Estimates, from a fitted model

For each compound: ML-estimated energy gap [eV]; ML-estimated formation enthalpy [eV/atom]
Ca₃KMnZn₆As₇ is 0.91 -0.70
Zn4O3 is 2.43 -1.45
Zn₀.₃Ga₀.₄₈P₀.₇S₀.₅₂ is 1.72 -0.62
GaAg₅Se₄ (P2₁/m, no. 11) is 0.99 -0.27
CuBrI is 1.66 -0.37
NdGa₄AgS₈ is 2.75 -1.10
Ca2Zn7Mg3As8 is 1.16 -0.65
MgTiS₃ is 1.32 -1.51
Cu₀.₀₈Ag₀.₉₂GaSe₂ is 1.76 -0.52
Hg₄ZnGa₂Te₇.₃₆S₀.₆₄ is 0.82 -0.33
I0.97SScTe0.03 is 2.24 -1.84
La₁.₉Nd₀.₁GaN₃ is 2.31 -1.29
Sr₄Al₂Ru₂S₁₁ is 1.31 -1.47
LaC₃N₅ is 4.41 -0.43
Na₃Cr₃P₂S₁₁ is 1.69 -0.87
Zn₆Se₅I₂ is 2.66 -0.81
CrAgGe₂Se₆ (Fdd2, no. 43) is 0.95 -0.42
K₉LaO₆ is 3.29 -1.72
Bi₀.₉Dy₀.₁VO₄ (I4₁/amd, no. 141) is 2.73 -2.07
FeAg₂SiTe₄ is 1.07 -0.14
Cd₁.₉Cu₀.₁Os₂O₇ is 0.18 -1.23
Ba₂SmAl₀.₅In₀.₅Te₅ is 1.38 -1.50
Cu2ZnGe0.92Sn0.08S4 is 2.06 -0.58
RbGe₃BiSe₅ is 1.39 -0.51